Learned estimates of DFT results for known or invented materials.

Cs8Zr21Ru7Pt (Imm2)
functional: ML-r²SCAN+rVV10
shear modulus μ: 13.7 GPa

Y6P (Pmma), (111) surface
functional: ML-r²SCAN
surface formation energy: 1.09 J/m2

NiCo17S36 (P-1)
functional: ML-HSE06+D3
ΔHf: -0.50 eV atom⁻¹

GeTe5 (Cmcm), (110)-oriented surface
functional: ML-r²SCAN+D4
vacuum work function: 4.73 eV

a-Ge0.14Sb0.03Te0.75Se0.08
functional: ML-HSE
remark: a learned potential made the glass
predicted band gap excluding tail states: 1.28 eV

film of Ga(010) on MnP-structured NiGe(011)
functional: ML-r²SCAN+rVV10
remark: this method failed a lab check
interfacial work of separation: 1.96 J/m2

Lu2W2O9 (Cmce)
functional: ML-r²SCAN
high-frequency relative permittivity: 3.35

Sn5TeSe4 (I4), (130)-oriented surface, from the bulk band edges
functional: ML-r²SCAN+rVV10
valence band maximum below the vacuum level: 4.27 eV